Properties predicted by machine learning for materials that may not exist (not first-principles results)

Formula & Space group & Case & Method & Remark & Result \\
\hline
Sc$_2$LuNdO$_6$ & #11 & for T = 300 K & ML-r2SCAN & - & lattice thermal conductivity κ$_l$ in the absence of isotopic disorder 3.6 W/m·K \\
a-Mg$_{54.8}$O$_{26.2}$N$_{19}$ & - & - & ML-r2SCAN+rVV10 & a learned potential made the glass & energy of formation -1.71 eV per atom \\
C$_{14}$H$_8$N$_2$O$_6$Te & #2 & - & ML-r2SCAN and r2SCAN+rVV10 & - & static ε$_r$ 5.33 \\
Bi$_{7}$AlV$_{24}$O$_{72}$ & C2 & - & ML-HSE06, on the structure from r2SCANh & - & ion-clamped dielectric constant from the HSE06 hybrid functional 3.95 \\
a-Sc-Ti-O (cation ratio Sc:Ti = 84:16) & - & - & an ML model of a learned potential & - & specific mass 3.94 g/cm³ \\
Ni$_3$Sm$_2$Si$_5$ & #72 & - & ML-r2SCAN & - & plasma energy 3.37 eV \\
AgU$_3$PuLiO$_{13}$ & #65 & - & ML-r2SCAN & without LO-TO splitting & highest Γ-point phonon frequency 824 cm-1 \\
Na3Mg12Te3As11 & Pmm2 & (120) surface & ML-r2SCAN & - & ionization potential (IP) 4.20 eV \\
SnMg$_2$GeN$_4$ & #31 & carbon atom occupying a nitrogen lattice site ($\mathrm{C_{N}}$) & ML-HSE06 & further charges may be stable & (+1/0) CTL above the VBM 0.36 eV \\
TiIr3 on Si(001), with segregated Se & - & - & ML-r2SCAN & - & interfacial energy γ -0.05 J m-2 \\
amorphous Ag58Mg32Hf10 oxide & - & - & ML-r2SCAN+rVV10 & a learned potential made the glass & E 84 GPa \\
β-Ca & - & dilute Si solute & ML-r2SCAN & - & solution enthalpy referenced to the pure solute element -0.38 eV \\